Estimated by a model fitted to DFT

Crystal  Theory  Remark  Work of separation W_sep [J/m^2]
P6/mmm MgB2(10-10) on Fm-3m KCl(110)  estimated r2SCAN+rVV10  this method failed a lab check: work of separation  0.65
R3̄c AlF₃(011̄2) covered by Pm3̄n W(100)  estimated r2SCAN+rVV10  this method failed a lab check: work of separation  0.91
Im3̄m Nb(100) covered by I4/mmm HfH₂(112)  estimated r2SCAN+rVV10  -  3.49
CuZn(110)–Ti-ended CaTiO₃(010) (orthorhombic perovskite type) interface  estimated r2SCAN+rVV10  this method failed a lab check: a work of adhesion's change between two substrates  0.91
Ce(001)–Mo-ended MoB₂(0001) (rhombohedral MoB₂ type) interface  estimated r2SCAN+rVV10  this method has passed no lab check, and failed one on pairs that react  3.22
I4/m Nb₅Se₄(110) covered by P4₂/mnm RuO₂(110)  estimated r2SCAN+rVV10  -  1.72
P4mm BaTiO3(100) on I-4 ZnGa2Te4(100)  estimated r2SCAN+rVV10  -  0.41
Cmcm BaPd(010) covered by I4/mcm CoSn₂(110)  estimated r2SCAN+rVV10  -  1.56
R3̄ CaSnO₃(101̄4) covered by Pm3̄m YPd₃(110)  estimated r2SCAN+rVV10  this method failed a lab check: work of separation  2.04
P4₂/mnm TiO₂(101) covered by R3̄m PdCoO₂(0001)  estimated r2SCAN+rVV10  this method failed a lab check: work of separation  2.15
Cu(001)–ZrO₂(210) (polar orthorhombic hafnia structure) interface  estimated r2SCAN+rVV10  this method failed a lab check: a work of adhesion's change between two substrates  1.17
Pt(001)–CaTiO₃(001) (orthorhombic perovskite type) interface  estimated r2SCAN+rVV10  this method failed a lab check: a work of adhesion's change between two substrates  1.29
Fm-3m NbC(100) on P63/mmc Co(10-10)  estimated r2SCAN+rVV10  -  2.84
R3̄ Ba₂BiSbO₆(101̄1) covered by P6₃/m Ba₄Ta₂O₉(0001)  estimated r2SCAN+rVV10  -  0.99
P6₃/mmc Ru(101̄1) covered by C2/m TaAs₂(101̄)  estimated r2SCAN+rVV10  -  3.35
C2/m Ni₃Sn₄(001) covered by Pm3̄m NbIr₃(100)  estimated r2SCAN+rVV10  -  3.82